crystal	symmetry	method	polaron binding energy E$_{pol}$ (electron) [meV]
monoclinic Na$_{4}$O$_{3}$H$_{3}$Cl	P2$_{1}$/m	ML-r²SCAN	161
tetragonal Zn$_{2}$MgSrF$_{8}$	I$\bar{4}$	ML-r²SCAN	221